ML estimates (not simulated directly).

ML-HSE06 + spin-orbit coupling run on junction between AlAs1−xSbx (x = 0.75) and AlAs1−xSbx (x = 0.5), strained to In0.3125Al0.6875As (001) (remark: this method failed a lab check) finished: VBO (AlAs0.25Sb0.75 relative to AlAs0.5Sb0.5) = 0.30 eV
ML-r2SCAN+rVV10 run on orthorhombic CdDyCsTe3 [Cmcm, orthorhombic] (remark: without LO-TO splitting) finished: highest optical phonon frequency at Γ = 167 cm-1
ML-r2SCAN run on CaIrTlH6 [F-43m] finished: bulk modulus B0 = 42.3 GPa
ML-r2SCAN and HSE06 run on monoclinic ordered HfCuAgSe1.5S1.5 [P21, monoclinic] finished: εs = 13.3
ML-r2SCAN+rVV10 with HSE06 band edges run on cubic GaSb (110) deposited on orthorhombic CdP2 (100) finished: VBO (GaSb relative to CdP2) = 0.88 eV
ML-r2SCAN run on Ti3Pt on SiGe(001) finished: interface energy = 0.18 J/m^2
ML-HSE06 run on orthorhombic C15H14BrN [Pmn21, orthorhombic] finished: predicted VBM–CBM gap = 4.18 eV
ML-r2SCAN run on amorphous HfO2 with a crystalline Nb3W metal gate (remark: a learned potential made the glass; this method failed a lab check) finished: effective metal work function = 3.80 eV
ML-r2SCAN run on triclinic Y11Lu5O24 [P1, triclinic] finished: effective mass of electrons = 0.54 m0
ML-HSE06 + spin-orbit coupling run on junction between InAs1−xPx (x = 0.5625) and InxAl1−xAs (x = 0.5), strained to InAs (001) (remark: this method failed a lab check) finished: VBO (InAs0.4375P0.5625 relative to In0.5Al0.5As) = -0.03 eV
ML-r2SCAN+rVV10 with HSE06 band edges run on monoclinic CdC4N2H4I2 [C2/m, monoclinic], missing H atom (remark: further charges may be stable) finished: (+1/0) CTL above the VBM = 1.62 eV
ML-r2SCAN run on tetragonal ordered Cd0.5Mg0.5GeP2 [I-4, tetragonal] finished: effective mass of electrons = 0.40 m0